Estimates from a network trained on simulations for known or invented materials.

ML-r2SCAN with HSE06 band edges run on BaGe4O9 (P-6c2), Fe on Ge's site (remark: further charges may be stable) finished: (+/0) CTL above the VBM = 1.68 eV
ML-r2SCAN+rVV10 run on RbRaPdTaO6 (F-43m, cubic), (1 1 0) facet finished: surface energy γ = 1.51 J/m²
ML-DFT-r2SCAN run on Li3Ni3As2 (I213, cubic), (1 1 0) facet finished: energy of hydrogen adsorption with the regularized-restored SCAN (r²SCAN) functional = -0.55 eV
ML-DFT-HSE06 run on Cs4KI5 (I4/mmm) finished: predicted band-gap energy = 4.80 eV
ML-r2SCAN+rVV10 run on C28H32F2MnP8O2 (P-1, triclinic) finished: compression modulus = 13.0 GPa
ML-DFT-r2SCAN run on ScPO3 (R3m, rhombohedral) finished: effective hole mass = 2.04 m0
ML-r2SCAN+rVV10 run on Si12.3Ta11Zr8.2O68.5 glass (remark: a learned potential made the glass) finished: material density = 4.96 g cm⁻³
ML-DFT-r2SCAN run on Cu2Ga2O5 (P-1, triclinic), Cu and Ga on each other's sites, charge: 0 finished: close anti-site pair energy = 0.82 eV
ML-DFT-r2SCAN run on Ba4MnO6 (R-3c, rhombohedral), Ba and Mn on each other's sites, charge: 0 finished: close anti-site pair energy = 4.62 eV
ML-r2SCAN+rVV10 run on R3m GeTe(11-20) on F-43m ScNiSb(100) (remark: this method failed a lab check) finished: W_sep = 1.65 J/m²
ML-r2SCAN+rVV10 run on Th3Sc3Ti4Pt7Au3Sb7Sn3 (R3m, rhombohedral), neutral vacancy on the Au sublattice, Au-rich regime finished: energy of formation = 1.36 eV
ML-r2SCAN+rVV10 run on NaAlTe2 (I4/mcm, tetragonal), (0 0 1) facet finished: valence band maximum below the vacuum level = 4.51 eV